Estimates, from a fitted model

For each compound: ML-estimated a-axis length [angstroms]; ML-estimated enthalpy of formation ΔH_f [eV per atom]; ML-estimated thermal conductivity κ [W/(m K)]
InN2Na3 (Ia-3) is 7.34 -0.15 4.58
ZnI1.78F0.22 (P42/mnm) is 7.12 -0.90 0.97
Eu3NdBi3 (I-43d) is 9.20 -1.13 1.14
Na3ZnH6C4F (R-3c) is 9.25 -0.47 1.70
CeTiSi (I4/mmm) is 4.106 -0.66 4.65
Ga2SiSe (I-42d) is 5.725 -0.35 7.2
AlSm3NiS7 (P63) is 9.72 -1.84 1.17
Pr7In6Ni1.48Ge6.52 (P6/m) is 7.65 -0.75 7.5
Pr0.99La0.01Ni0.79Bi1.98 (P4/nmm) is 4.583 -0.66 9.9
CuAuI2 (Fm-3m) is 6.071 -0.21 0.71
Tm0.855Er0.045Fe6Sn6 (P6/mmm) is 5.657 -0.14 6.2
Be2SiAs4Sn (I-4) is 5.483 -0.23 15.7
Al2TeO2 (I4/mmm) is 4.417 -2.45 7.5
SmGa6Ru4 (I-42m) is 7.09 -0.47 7.8
Ti6Si2Sn (P-62m) is 6.98 -0.63 13.4
CePPd3 (P4/nmm) is 5.248 -1.00 4.03
Y10Al3Co (P63/mmc) is 9.55 -0.31 1.10
Rh4Y (I4/m) is 6.174 -0.39 23.6
InIr2Pb (Fm-3m) is 5.880 -0.04 15.5
Ta1.76Co1.24 (P63/mmc) is 5.468 -0.19 11.7
Pr6CdBr10 (P41) is 10.25 -1.87 0.60
EuGd2Te4 (I-43d) is 10.97 -1.67 0.90
DyCo2.41Al0.59 (P63/mmc) is 5.123 -0.34 5.8
N2AsB0.07C0.93 (P63/mmc) is 7.77 0.38 6.0